Crystal & Theory & Remark & Conduction offset (film less substrate) [eV] \\
\hline
Ge(110) grown on InF$_3$(01$\bar{1}$2) & ML-r²SCAN+rVV10 with HSE06 band edges & - & -0.14 \\
KCl(110) grown on SiO$_2$(100) (I$\bar{4}$2d) & ML-r²SCAN+rVV10 with HSE06 band edges & - & 0.42 \\
R-3m RbDyO2(10-14) on P63/mmc MoSe2(0001) & ML-r²SCAN+rVV10 with HSE06 band edges & 4f levels left out & 3.64 \\
SrGeTeO$_6$(0001) grown on AlInAs$_2$(100) [zincblende (110)] & ML-r²SCAN+rVV10 with HSE06 band edges & - & 2.38 \\
FeF$_2$(001) grown on MoSe$_2$(0001) & ML-r²SCAN+rVV10 with HSE06 band edges & - & 2.12 \\
SrBi$_2$Ta$_2$O$_9$(110) grown on CuInSe$_2$(110) & ML-r²SCAN+rVV10 with HSE06 band edges & - & 0.26 \\
Cmc21 SrBi2Ta2O9(100) on R-3m LiCoO2(10-14) & ML-r²SCAN+rVV10 with HSE06 band edges & - & -1.35 \\
CaI$_2$(0001) grown on cubic GaN(110), fit 2 & ML-r²SCAN+rVV10 with HSE06 band edges & - & 0.61 \\
Ar(100) grown on TmN(100), fit 2 & ML-r²SCAN+rVV10 with HSE06 band edges & 4f levels left out & 1.79 \\
P63/m LaBr3(10-11) on P3221 SiO2(10-10) & ML-r²SCAN+rVV10 with HSE06 band edges & - & -1.31 \\
CuInTe$_2$(001) grown on CaNb$_2$O$_6$(010) & ML-r²SCAN+rVV10 with HSE06 band edges & - & -0.71 \\
rhombohedral InSe(0001) grown on trigonal SiO$_2$(01$\bar{1}$1) & ML-r²SCAN+rVV10 with HSE06 band edges & - & -3.08 \\